| compound | symmetry | method | highest plasma frequency [eV] |
|---|---|---|---|
| Sn3Pd2In | P-3m1 | ML-r2SCAN meta-GGA | 6.04 |
| Ca2Cu2Zn | C2/c | ML-r2SCAN meta-GGA | 4.57 |
| BaPd3Au9 | C2/m | ML-r2SCAN meta-GGA | 4.66 |
| Y4Ga4Si3Te3N2 | Pm | ML-r2SCAN+rVV10 | 2.64 |
| Rh3AuZn2 | P4/mmm | ML-r2SCAN meta-GGA | 6.13 |
| Mg2Co3Bi | P-3m1 | ML-r2SCAN meta-GGA | 2.99 |
| Y3In2 | C2/c | ML-r2SCAN meta-GGA | 2.15 |
| ZrTa2In5 | I4/mmm | ML-r2SCAN meta-GGA | 4.18 |
| BaBiAl3 | I4mm | ML-r2SCAN meta-GGA | 4.55 |
| KCs2 | P4/mmm | ML-r2SCAN meta-GGA | 2.81 |
| Na12O3Br5 | P-62m | ML-r2SCAN+rVV10 | 1.25 |
| Sc3Cr3Si7As2Ir3Rh6 | I-4m2 | ML-r2SCAN meta-GGA | 2.41 |
| Mg6PaCu3SiRh8 | P6_3/mmc | ML-r2SCAN meta-GGA | 3.55 |
| Ba2RhTi | P63/mmc | ML-r2SCAN+rVV10 | 2.68 |
| Mg2Rh5BiB2 | P4/mbm | ML-r2SCAN meta-GGA | 4.31 |
| TlSb | P2_1/c | ML-r2SCAN+rVV10 | 3.18 |
| La3MgIr | R-3c | ML-r2SCAN meta-GGA | 2.79 |
| V4Ni3 | I4/mmm | ML-r2SCAN meta-GGA | 4.19 |
| SrPdAl6 | P4/mmm | ML-r2SCAN meta-GGA | 5.44 |
| CrIr2Ag | P4/mmm | ML-r2SCAN meta-GGA | 5.83 |
| SrIrSb3 | I4mm | ML-r2SCAN meta-GGA | 3.69 |
| ONiGaBr | Pmmm | ML-r2SCAN meta-GGA | 3.37 |
| Au3Y3Ru4 | Amm2 | ML-r2SCAN meta-GGA | 3.42 |
| Co5Pd3 | Pmm2 | ML-r2SCAN meta-GGA | 6.06 |